Surrogate-model predictions

sapphire (Al2O3), Cl on O's site next to interstitial O | surrogate HSE06 | neutral complex dissociation energy 4.41 eV
4H-SiC, Mg on C's site next to interstitial Cl | ML-HSE06 (remark: shallow levels aren't counted) | 0/-1 level, VBM-referenced 1.65 eV
polar orthorhombic HfO2, N on O's site next to Na on Hf's site | ML-predicted HSE06 | association energy for N_O(-1) + Na_Hf(-3) → N_O–Na_Hf(-4) -0.82 eV